Estimated by a model fitted to DFT

ML-estimated HSE gives the Bi–Cl complex (Bi_Si–Cl_i) in c-silicon (remark: shallow levels aren't counted) a transition level above valence band (+2/0) of 0.61 eV. surrogate HSE gives Si on Sn's site next to interstitial F in rutile SnO2 (P42/mnm) (remark: shallow levels aren't counted) a transition level above valence band (0/-1) of 1.57 eV. estimated r²SCAN predicts that Ni migration by the vacancy mechanism in TaC (Fm-3m) (rock-salt, on Ta's site, paired with a vacancy of Ta) has a migration barrier of 4.08 eV. ML-estimated HSE predicts that the Na–O complex (Na_i–O_i) in α-quartz silica (P3_221, no. 154) has a binding energy (positive if they attract) (Na_i(+1) + O_i(-2) → Na_i–O_i(-1)) of 2.9 eV.